Properties predicted by machine learning for real and hypothetical materials

* Rb2BeH4 (Pnma, No. 62): ML-r²SCAN effective mass of electrons 0.92 m_e
* CdSe (Imma): ML-r²SCAN+rVV10 effective mass of electrons 0.135 m_e
* BeGdAl2GeN5 (Cmc21, No. 36): ML-HSE06 with spin-orbit coupling where it matters, over all directions effective mass of electrons 0.57 m_e
* Tl4Ni3SnN12O24 (R3, No. 146): ML-r²SCAN effective mass of electrons 6.4 m_e
* Ra2AlAsS5 (Pnma, No. 62): ML-r²SCAN+rVV10 effective mass of electrons 1.15 m_e
* Mn5Si3Ni2F30 (P21/c): ML-r²SCAN+U effective mass of electrons 10.7 m_e
* Sc2Hg2Mo4O15F4 (P21, No. 4): ML-r²SCAN+U+rVV10 effective mass of electrons 2.43 m_e
* CaSi(SO4)3 (R3c, No. 161): ML-r²SCAN effective mass of electrons 0.59 m_e
* Pb2V5O12 (P2/c, No. 13): ML-r²SCAN+U effective mass of electrons 11.8 m_e
* EuMg3GeN4 (I41/a, No. 88): ML-r²SCAN effective mass of electrons 0.41 m_e
* Bi3Se4Br (C2/m, No. 12): ML-r²SCAN+rVV10 effective mass of electrons 0.238 m_e
* C17H14CuN3S (P-1, No. 2): ML-r²SCAN+rVV10 effective mass of electrons 5.5 m_e
* CsK9Na4Os3N18O2 (P21/c, No. 14): ML-r²SCAN effective mass of electrons 9.5 m_e
* ZnGeTeAs4O12 (P-1, No. 2): ML-r²SCAN effective mass of electrons 1.50 m_e
* SrYHTeS2 (Cmcm, No. 63): ML-r²SCAN+rVV10 effective mass of electrons 0.61 m_e
* TbVO4 (P21/c, No. 14): ML-r²SCAN effective mass of electrons 3.7 m_e
* Cs3MoCl7 (P4/mbm): ML-r²SCAN+rVV10 effective mass of electrons 6.8 m_e
* Zn2In2W4O11 (R-3m): ML-r²SCAN effective mass of electrons 0.63 m_e
* Sr2CdS3 (Pnma): ML-r²SCAN+rVV10 effective mass of electrons 0.35 m_e
* Sr5As3F (P63/mcm, No. 193): ML-r²SCAN+rVV10 effective mass of electrons 0.62 m_e
* Rb3Cu5O4 (P21/c): ML-r²SCAN+U effective mass of electrons 1.28 m_e
* C22H17N (C2, No. 5): ML-r²SCAN+rVV10 effective mass of electrons 5.6 m_e
* Ag2ZnAs2O7 (P42/mnm, No. 136): ML-r²SCAN effective mass of electrons 0.36 m_e
* NaCrAs2O7 (C2): ML-r²SCAN+U effective mass of electrons 1.81 m_e